Machine-learning estimates, not calculations

monoclinic zirconium oxide (space group P21/c), Cu-on-Zr substitution neighboring a F-on-O substitution by ML-estimated DFT-HSE06 (remark: shallow levels aren't counted) -> (2+/+) CTL below the CBM 4.97 eV
zinc blende gallium(III) arsenide, B-on-Ga substitution neighboring a Re-on-Ga substitution by estimated DFT-HSE06 (remark: shallow levels aren't counted) -> (0/-) CTL below the CBM 0.12 eV
theta-aluminium oxide (space group C2/m), Ge-on-Al substitution neighboring an interstitial H atom by ML-DFT-HSE06 (remark: shallow levels aren't counted) -> (2+/0) CTL below the CBM 3.14 eV
monoclinic HfO2 (space group P21/c), Sr on Hf's site next to interstitial Be by estimated DFT-HSE06 (remark: shallow levels aren't counted) -> (0/2-) CTL below the CBM 0.87 eV
α-quartz germanium oxide (space group P3121), Ca-on-Ge substitution neighboring a Ti-on-Ge substitution by ML-predicted DFT-HSE06 (remark: shallow levels aren't counted) -> (2+/+) CTL below the CBM 4.92 eV
zinc blende ZnS (space group F-43m), Re-on-Zn substitution neighboring an interstitial O atom by estimated DFT-HSE06 (remark: shallow levels aren't counted) -> (2+/+) CTL below the CBM 2.79 eV
α-quartz silicon dioxide (space group P3221), Mg-on-Si substitution neighboring a Nb-on-Si substitution by ML-predicted DFT-HSE06 (remark: shallow levels aren't counted) -> (+/0) CTL below the CBM 5.8 eV
zinc blende indium(III) phosphide, Al-on-In substitution neighboring an interstitial Cr atom by ML-predicted DFT-HSE06 (remark: shallow levels aren't counted) -> (2+/+) CTL below the CBM 0.93 eV
2H-molybdenum(IV) sulfide, Ge-on-Mo substitution neighboring a N-on-S substitution by surrogate DFT-HSE06 (remark: shallow levels aren't counted) -> (-/2-) CTL below the CBM 0.64 eV
rhombohedral perovskite lanthanum aluminum oxide, Lu-on-La substitution neighboring an interstitial N atom by estimated DFT-HSE06 (remark: shallow levels aren't counted) -> (+/0) CTL below the CBM 3.05 eV
InGaZnO4 (space group P2/m), Ba on Zn's site next to Hf on In's site, an ordered alloy by estimated DFT-HSE06 (remark: shallow levels aren't counted) -> (2+/+) CTL below the CBM 2.71 eV
wurtzite gallium(III) nitride (space group P63mc), Zn-on-Ga substitution neighboring an interstitial Cu atom by ML-estimated DFT-HSE06 (remark: shallow levels aren't counted) -> (+/0) CTL below the CBM 1.99 eV
rutile TiO2 (space group P42/mnm), Si on Ti's site next to interstitial Mn by surrogate DFT-HSE06 (remark: shallow levels aren't counted) -> (3+/2+) CTL below the CBM 1.74 eV
cuprite (dicopper oxide), Cl-on-O substitution neighboring a N-on-O substitution by ML-estimated DFT-HSE06 (remark: shallow levels aren't counted) -> (0/2-) CTL below the CBM 0.35 eV
beta-Ga2O3 (space group C2/m), Mo on Ga's site next to Mo on Ga's site by ML-DFT-HSE06 (remark: shallow levels aren't counted) -> (2+/+) CTL below the CBM 1.46 eV
zinc-blende SiGe (space group F-43m), Mg on Ge's site next to interstitial Fe, an ordered alloy by surrogate DFT-HSE06 (remark: shallow levels aren't counted) -> (+/0) CTL below the CBM 0.93 eV
zinc blende aluminium arsenide, interstitial F atom neighboring an interstitial Fe atom by ML-predicted DFT-HSE06 (remark: shallow levels aren't counted) -> (0/-) CTL below the CBM 0.62 eV
4H-carborundum, Ag-on-C substitution neighboring an interstitial H atom by estimated DFT-HSE06 (remark: shallow levels aren't counted) -> (+/0) CTL below the CBM 2.28 eV
hexagonal lanthanum(III) oxide (space group P-3m1), Y-on-La substitution neighboring an interstitial K atom by surrogate DFT-HSE06 (remark: shallow levels aren't counted) -> (0/-) CTL below the CBM 0.1 eV
fluorite cerium(IV) oxide, Be-on-Ce substitution neighboring a Hf-on-Ce substitution by surrogate DFT-HSE06 (remark: shallow levels aren't counted) -> (+/0) CTL below the CBM 2.64 eV
2H-tungsten(IV) selenide, Li-on-W substitution neighboring a Nb-on-W substitution by ML-predicted DFT-HSE06 (remark: shallow levels aren't counted) -> (+/0) CTL below the CBM 1.43 eV
Si2N2O (space group Cmc21), Se on O's site next to interstitial Na by estimated DFT-HSE06 (remark: shallow levels aren't counted) -> (+/-) CTL below the CBM 1.69 eV
cubic yttrium(III) oxide (space group Ia-3), Sn-on-Y substitution neighboring a Zr-on-Y substitution by surrogate DFT-HSE06 (remark: shallow levels aren't counted) -> (2-/3-) CTL below the CBM 0.02 eV
elemental silicon-I, interstitial Be atom neighboring a Si interstitial by ML-estimated DFT-HSE06 (remark: shallow levels aren't counted) -> (+/0) CTL below the CBM 0.6 eV
sphalerite zinc telluride, O-on-Te substitution neighboring an interstitial F atom by ML-estimated DFT-HSE06 (remark: shallow levels aren't counted) -> (+/0) CTL below the CBM 2.02 eV